Crystal & Space group & Case & Method & Remark & Result \\
\hline
a-Y63B37 (ρ = 2.086 g/cm³) & - & - & ML-r2SCAN+rVV10 & a learned potential made the glass & Young's modulus E 59 GPa \\
SrLa2Rh & R3m & (0001) surface & ML-RPBE & - & RPBE adsorption energy of H -0.56 eV \\
Sc20Si5Ni2Te10P3 & #123 & - & ML-r2SCAN & - & plasma energy ħω_p 1.92 eV \\
CaZnSi2O6 & #15 & N-on-O substitution (N_O) & ML-HSE06 & further charges may be stable & charge-state transition level (0/-) referenced to the VBM 1.84 eV \\
MgPd3O4 & #223 & - & ML-r2SCAN, quasi-harmonic to first order & - & average linear CTE at 300 K (r2SCAN) 7.1 ppm/°C \\
LaVF6 & #225 & (110) slab & ML-r2SCAN+U & - & valence band maximum below the vacuum level 5.65 eV \\
Sc2InH3O6 & P2 & - & ML-r2SCAN+rVV10 & - & bulk modulus B0 120 GPa \\
KDy2CuO4 & P2/m & - & ML-r2SCAN+U & - & modulus of rigidity 43.0 GPa \\
GaO1.09N0.27 gate dielectric on monolayer WSe2 & - & - & ML-r2SCAN with hybrid band edges & a learned potential made the glass; this method failed a lab check & conduction band offset of Ga1O1.09N0.27 with respect to WSe2 -0.66 eV \\
Ir(111) on RuSi(110) (caesium chloride structure) & - & - & ML-r2SCAN+rVV10 & this method failed a lab check & reversible work per unit area to separate the interface into two free surfaces 4.57 J/m2 \\
Cu3HfO5 & #12 & - & ML-r2SCAN & without LO-TO splitting & highest Γ-point phonon frequency 704 cm^-1 \\
RhLaPt4Ga2 & #187 & - & ML-r2SCAN & - & modulus of rigidity 51 GPa \\
YZr2N3 & #25 & - & ML-r2SCAN & - & estimated band gap Eg 0.00 eV \\
Ca4Mg6Te3Mo2O25 & #4 & - & ML-r2SCAN+rVV10 & - & estimated band gap Eg 3.27 eV \\
Sc2Ni3Si & #194 & - & ML-r2SCAN & - & bulk modulus B0 153 GPa \\
ZrRh2Zn & #225 & - & ML-r2SCAN & - & plasma energy ħω_p 2.80 eV \\
Cr(BF4)F2 & P-1 & - & ML-PBEsol+U & - & low-frequency dielectric constant 4.55 \\
non-crystalline (Ta2O5)0.299(HfO2)0.506(ZrO2)0.195 & - & - & ML-r2SCAN+rVV10 & a learned potential made the glass & gravimetric density 8.09 g/cm3 \\
SbON & P21/c & - & ML-GW (G0W0@r2SCAN) & - & estimated band gap Eg 3.11 eV \\
Cu(111) on VB(111) (CrB structure) & - & - & ML-r2SCAN+rVV10 & this method failed a lab check & reversible work per unit area to separate the interface into two free surfaces 3.76 J/m2 \\
MoRu in contact with Al2O3 & - & - & ML-r2SCAN & a learned potential made the glass & unrelaxed Wad 2.08 J/m2 \\
crystalline Nb3HfC4 in contact with Al2O3 & - & - & ML-r2SCAN & a learned potential made the glass & unrelaxed Wad 1.28 J/m2 \\
P6/mmm YB2(11-20) on Fm-3m MgSe(100) & - & - & ML-r2SCAN+rVV10 with HSE06 band edges & this method failed a lab check & electron barrier height 0.65 eV \\
Mg2IBr3N4 & #9 & (111) slab & ML-r2SCAN+D4 & - & surface energy γ 0.22 J/m2 \\